Approximate values: calculated results with some random noise added.

In approximate HSE06, the binding energy of the complex (energy released on pairing) for neutral pair from neutral constituents associated with a Mg substitutional on Cu next to a Mg substitutional on Cu (Mg_Cu–Mg_Cu) in cuprite Cu2O (remark: the host may rearrange around Mg_Cu–Mg_Cu(0)) is 2.0 eV.
Modelling Ag alloyed with Tl (T = 900 K) with approximate r2SCAN, one finds that the E_seg,min is about -0.5 eV.
The conduction band discontinuity ΔE_c (positive if higher in ZrO2) obtained with approximate r2SCAN+rVV10 with HSE06 band edges for cubic ZrO2(111) on hexagonal WS2(0001) is 1.6 eV.
Turning to Sc(0001) on TiB(101) (FeB structure), the approximate r2SCAN+rVV10 work of interfacial separation per unit area amounts to about 3.3 J/m².
Evaluating the (4+/3+) thermodynamic transition level below the conduction band edge for a Si substitutional on Al next to a N substitutional on O (Si_Al–N_O) in sapphire (Al2O3) (remark: N_O–Si_Al(+4) may not be converged) with approximate HSE06 gives 7.60 eV.
For monolayer PtSSe stacked on monolayer ZrSeS (remark: this method failed a lab check: barrier for holes), approximate r2SCAN+rVV10 with HSE06 band edges gives the valence band discontinuity ΔE_v (positive if higher in ZrSeS) as -0.2 eV.
With exchange and correlation described by approximate r2SCAN (VASP, unrelaxed, k points: 4), the electron injection barrier shift for the Se-on-Si defect in atomic layer 2 (site 1, next to 4 Si atoms) of the Si/amorphous Ti0.50Si0.50 junction, sample 14 is -0.2 eV.
For the energy difference ΔE (Ge site in the bulk-like region of Si0.75Ge0.25 minus main interfacial site) of bismuth substituted for germanium or silicon at the interface of Si0.75Ge0.25 grown on Si(001) (1.69×10¹⁴ per cm²) (remark: the alloy is an ordered stand-in), approximate r2SCAN yields 0.03 eV.
